ML-r2SCAN predicts that tetragonal MgZnSiO4 (No. 91) has a clamped-ion dielectric permittivity ε(∞) of 3.27.
ML-r2SCAN+U and HSE06 predicts that triclinic Cs2TlNiF6 (No. 2) has a clamped-ion dielectric permittivity ε(∞) of 2.71.
ML-r2SCAN and r2SCAN+rVV10 gives monoclinic Ag2HgSnTe2Se2 (No. 5) a clamped-ion dielectric permittivity ε(∞) of 12.6.
ML-HSE06 predicts that monoclinic Ba3Er2O5Cl2 (No. 14) has a clamped-ion dielectric permittivity ε(∞) of 3.41.
ML-r2SCAN+U and HSE06 gives Tl4CaNi3F12 (I-4) a clamped-ion dielectric permittivity ε(∞) of 3.10.
ML-r2SCAN predicts that tetragonal Mg4UW3O16 (No. 82) has a clamped-ion dielectric permittivity ε(∞) of 4.25.
ML-r2SCANh gives tetragonal AuGaTe2 (No. 122) a clamped-ion dielectric permittivity ε(∞) of 12.0.
ML-HSE06 gives trigonal CsAgTcCl6 (No. 163) a clamped-ion dielectric permittivity ε(∞) of 3.16.